Machine-learning estimates, not calculations

crystal & space group & system & theory & migration barrier [eV] \\
\hline
SiC & P63mc & W migration by the interstitial mechanism, 4H, charge +3 & ML-r²SCAN & 2.21 \\
anatase O$_{2}$Ti & I4$_{1}$/amd & interstitial germanium (Ge$_{i}$) diffusion, q = +2 & ML-estimated r²SCAN & 1.16 \\